crystal, symmetry, case, theory, remark, formation energy with Fermi level in mid gap [eV]
Li8N2Te, I41md, "interstitial H, in the growth that favours it most", ML-r2SCAN with HSE06 band edges, further charges may be stable, 0.68